Rough figures, taken from calculations and perturbed at random

## θ-Al2O3 (space group C2/m), F on O's site next to interstitial H
approximate HSE results
pair binding energy ($\mathrm{F_{O}}^{•}$ + $\mathrm{H_{i}}$′ → ($\mathrm{F_{O}}$–$\mathrm{H_{i}}$)$^{×}$, positive if bound): 1.28 eV

## GaAs (gallium arsenide), Sn-for-Ga substitution paired with the H interstitial ($\mathrm{Sn_{Ga}}$–$\mathrm{H_{i}}$)
approximate HSE results
pair binding energy (n-type limit, E$_F$ = E$_c$, positive if bound): 0.64 eV